Surrogate-model predictions

## HfO2 (Pca21), La occupying one Hf site paired with an extra N atom between lattice sites at nearest-neighbour distance
ML-predicted HSE06 results
binding energy (positive if they attract) (Fermi level at the host's own trapped hole's level): -0.3 eV

## zinc-blende ZnSe (F-43m), first-neighbour pair formed by the Se monovacancy and the P_Zn substitutional defect
ML-estimated HSE06 results
binding energy of the pair in charge state +1: 0.96 eV

## rutile SnO2, boron at a tin site paired with cadmium at a tin site
ML-estimated HSE06 results
remark: shallow levels aren't counted
ε(-1/-2) − E_V: 1.59 eV

## Hf0.5Zr0.5O2 in hafnia's polar orthorhombic form, with Hf and Zr in alternate (001) planes, one O atom in an interstitial position and Mg substituting for Zr on neighbouring sites
estimated HSE06 results
remark: shallow levels aren't counted
ε(-2/-4) − E_V: 2.62 eV

## Ge, Co interstitial in charge state 0, diamond-cubic
surrogate r2SCAN results
hopping barrier for long-range diffusion: 0.2 eV

## wurtzite GaN (P63mc), nearest-neighbour configuration of one Be atom in place of a host Ga atom and Cu occupying one Ga site
ML-predicted HSE06 results
E_B (neutral): 0.47 eV

## CaF2 (Fm-3m), diffusing Se interstitials [+1], fluorite-type
ML-estimated r2SCAN results
activation energy for migration: 1.28 eV

## 4H-SiC (P63mc), interstitial Cl next to interstitial F
ML-predicted HSE06 results
defect-pair binding energy for Cl_i(+1) + F_i(+1) → Cl_i–F_i(+2): 0.62 eV

## HfSiO4 (I41/amd), Ge on Hf's site next to Zr on Si's site
estimated HSE06 results
energy released by the reaction Ge_Hf(-2) + Zr_Si(0) → Ge_Hf–Zr_Si(-2): 0.67 eV

## InGaZnO4 (P2/m), nearest-neighbor pair of a Fe atom at an interstitial site and As replacing a Ga atom, an ordered alloy
ML-estimated HSE06 results
complex binding energy for total charge +2: 0.24 eV

## α-Al2O3, extra K atom between lattice sites and K at an interstitial site on neighbouring sites
estimated HSE06 results
fixed-charge binding energy for K_i(+1) + K_i(+1) → K_i–K_i(+2): -0.21 eV

## litharge-type SnO, one As atom in place of a host O atom and interstitial Co on neighbouring sites
surrogate HSE06 results
energy gain upon As_O(-1) + Co_i(+2) → As_O–Co_i(+1): 0.77 eV

## wurtzite AlN, C_i-Cl_i complex
ML-predicted HSE06 results
neutral-state association energy: 1.9 eV

## diamond, complex of interstitial Cu and interstitial Mn
surrogate HSE06 results
binding energy associated with Cu_i(-1) + Mn_i(0) → Cu_i–Mn_i(-1): 2.35 eV

## β-gallium sesquioxide, migration of the vanadium interstitial, charge state +4
ML-r²SCAN results
migration barrier: 0.97 eV

## silicon, Ga on Si's site next to Ru on Si's site
ML-predicted HSE06 results
binding energy when E_F lies at the conduction band's bottom: 0.45 eV